# ML estimates for known or invented materials (not first-principles results)

According to ML-r2SCAN, NO4Ti5 in Immm has an optical reflectivity R at 650 nm of 77.9 %.
According to ML-r2SCAN, Ba7Ga2Ge14Ir16La in P-3m1 has an optical reflectivity R at 650 nm of 47.5 %.
At the ML-r2SCAN level, TaTiMn in Pmm2 shows an optical reflectivity R at 650 nm of 57.9 %.
At the ML-r2SCAN level, ScYZn10 in P-3m1 shows an optical reflectivity R at 650 nm of 53.0 %.
At the ML-r2SCAN level, Ge4InNi2Sc4 in C2/m shows an optical reflectivity R at 650 nm of 51.7 %.
At the ML-r2SCAN level, Ba4Cu3Ge in Pmm2 shows an optical reflectivity R at 650 nm of 47.3 %.
According to ML-r2SCAN, AgAl3La2Pd4 in P-4m2 has an optical reflectivity R at 650 nm of 62.9 %.
At the ML-r2SCAN level, CoLa2PPt in P4/mmm shows an optical reflectivity R at 650 nm of 49.2 %.
According to ML-r2SCAN, AlGaRu2C in P4/mmm has an optical reflectivity R at 650 nm of 45.9 %.
At the ML-r2SCAN level, Cd6Nb3P3S5Te in Cmcm shows an optical reflectivity R at 650 nm of 34.1 %.
According to ML-r2SCAN, Au3GeBi in Imma has an optical reflectivity R at 650 nm of 64.4 %.
According to ML-r2SCAN, BiGaMg3 in P2_1/m has an optical reflectivity R at 650 nm of 61.0 %.
At the ML-r2SCAN level, Ca2Ga9Ir3 in Cmcm shows an optical reflectivity R at 650 nm of 44.4 %.
According to ML-r2SCAN, Au3Fe5Si in P4/mmm has an optical reflectivity R at 650 nm of 61.5 %.
According to ML-r2SCAN+rVV10, Cr4HfTe5 in Cmmm has an optical reflectivity R at 650 nm of 34.8 %.
According to ML-r2SCAN, Al4In5Pd4 in P-4m2 has an optical reflectivity R at 650 nm of 65.7 %.
According to ML-r2SCAN, AlNi2Zr3 in P4/mmm has an optical reflectivity R at 650 nm of 54.2 %.
At the ML-r2SCAN level, Al4Ba8La3Sn10 in P2/c shows an optical reflectivity R at 650 nm of 45.8 %.
At the ML-r2SCAN level, Bi2SbZr6 in P-62m shows an optical reflectivity R at 650 nm of 59.3 %.
At the ML-r2SCAN level, CoGe2Hf2 in P4/mbm shows an optical reflectivity R at 650 nm of 49.1 %.
According to ML-r2SCAN, BaSr2CaPb in P4/mmm has an optical reflectivity R at 650 nm of 46.5 %.
At the ML-r2SCAN level, Cu3Ge4MgSc2 in I2_12_12_1 shows an optical reflectivity R at 650 nm of 54.1 %.
At the ML-r2SCAN level, Mn2Nb5W5 in C2/m shows an optical reflectivity R at 650 nm of 61.5 %.
According to ML-r2SCAN, MnW5 in Cmmm has an optical reflectivity R at 650 nm of 59.4 %.
According to ML-r2SCAN, LiLa4PdRu7Au in P-6 has an optical reflectivity R at 650 nm of 59.4 %.
At the ML-r2SCAN level, Sr2SiZn2 in C2/m shows an optical reflectivity R at 650 nm of 47.2 %.
At the ML-r2SCAN level, La2P4ScTa in Fm-3m shows an optical reflectivity R at 650 nm of 33.2 %.
According to ML-r2SCAN, DyGa21Ti7W14 in Amm2 has an optical reflectivity R at 650 nm of 54.8 %.
According to ML-r2SCAN, Mn3Zn4In2 in C2/m has an optical reflectivity R at 650 nm of 58.1 %.
At the ML-r2SCAN level, Fe3Cu2Ni3 in P2/c shows an optical reflectivity R at 650 nm of 62.9 %.
At the ML-r2SCAN level, Er2InNi2 in P4/mbm shows an optical reflectivity R at 650 nm of 58.9 %.
According to ML-r2SCAN, AlCu2N4Sr in I222 has an optical reflectivity R at 650 nm of 28.9 %.